# Properties predicted by machine learning for known or invented materials (not calculations)

[ML-HSE] Na₄MgZnB₁₂O₂₂ (P1̄, No. 2): high-frequency dielectric constant ε∞ = 2.3
[ML-r²SCAN] AlGa2B14N13 (P-1): high-frequency dielectric constant ε∞ = 5.6
[ML-r²SCAN] lanthanum bismuth titanium oxide (La₃BiTi₄O₁₄) (R3̄m, No. 166): electronic part of the relative permittivity at the r²SCAN level = 6.0
[ML-r²SCAN+U and HSE06] copper technetium oxide (CuTcO₄) (P6₃mc, No. 186): high-frequency dielectric constant ε∞ = 5.6
[ML-r²SCAN] CsGa2H3P2O10 (P21/c): electronic part of the relative permittivity at the r²SCAN level = 2.7
[ML-r²SCAN] Ba2Ti2HfO8 (Cmm2): high-frequency dielectric constant ε∞ = 4.7
[ML-r²SCAN] Ba₃SbBO₃ (Amm2, No. 38): electronic part of the relative permittivity at the r²SCAN level = 5.0
[ML-HSE] CuNiTe₂O₈ (P3̄, No. 147): high-frequency dielectric constant ε∞ = 4.1
[ML-r²SCAN and PBEsol+U] barium lead zirconium oxide (Ba₂Pb₂ZrO₆) (R3̄, No. 148): high-frequency dielectric constant ε∞ = 5.0
[ML-r²SCAN] La2YScS6 (P21/c): high-frequency dielectric constant ε∞ = 6.6
[ML-r²SCAN] lanthanum scandium fluoride (LaScF₆) (P2₁, No. 4): high-frequency dielectric constant ε∞ = 2.3
[ML-r²SCAN+U and HSE06] Li4MgZnO4 (Pbca): high-frequency dielectric constant ε∞ = 2.9
[ML-r²SCAN] AcAl6P3H3N5 (Cmc21): high-frequency dielectric constant ε∞ = 5.4
[ML-r²SCAN] NaSbO₂ (sodium metaantimonite) (Cc, No. 9): electronic part of the relative permittivity at the r²SCAN level = 3.9
[ML-HSE] Ag2MgGeS4 (I-4): high-frequency dielectric constant ε∞ = 5.3
[ML-r²SCAN+U and HSE06] francium potassium chromium fluoride (Fr₂KCrF₆) (Fm3̄m, No. 225): high-frequency dielectric constant ε∞ = 2.3
[ML-HSE] In8TeSeS10 (Pmmn): high-frequency dielectric constant ε∞ = 7.0
[ML-HSE06, on the structure from r²SCANh] Rb2LaGdO4 (P-3m1): high-frequency dielectric constant (HSE06) = 3.4
[ML-PBE0] SrBaAlTaO₆ (P2₁/m, No. 11): high-frequency dielectric constant ε∞ = 4.0
[ML-r²SCAN] Na4CdHgCl8 (Cmmm): electronic part of the relative permittivity at the r²SCAN level = 2.8
[ML-r²SCAN] Be2HfSi8O20 (I422): high-frequency dielectric constant ε∞ = 2.3
[ML-r²SCAN] rubidium potassium hafnium sulfide (RbKHfS₃) (C2/c, No. 15): high-frequency dielectric constant ε∞ = 3.9
[ML-HSE] K₃(CrO₄)F (I4/mcm, No. 140): high-frequency dielectric constant ε∞ = 2.5
[ML-HSE] Ca2B2S5 (P1): high-frequency dielectric constant ε∞ = 4.2